Surrogate-model predictions

crystal; symmetry; case; functional; binding energy (positive if they attract) (Fe_Hf(-2) + Sr_Hf(-2) → Fe_Hf–Sr_Hf(-4)) [eV]
monoclinic HfO₂; No. 14; defect pair of a Fe dopant on a Hf site and a Sr dopant on a Hf site (Fe_Hf–Sr_Hf); surrogate hybrid DFT (HSE06); -0.66